Estimates, from a fitted model

Columns: ML-estimated E_g [electronvolts]; ML-estimated Debye temperature [K]
LaLuSe3: 1.5 223
MgCa2As2: 1.7 327
CsSmGeS0.4Se3.6 [P212121]: 2.2 166
Ba2PrInSe5: 2.2 205
Ga0.6In0.4Te [C2/m]: 0.9 166
Bi0.02Cd4I3Sb1.98: 1.8 134
Ag2BaSnSSe3 [Cm]: 1.5 165
Ga0.9Hg0.02Sb0.98Te0.1: 0.66 251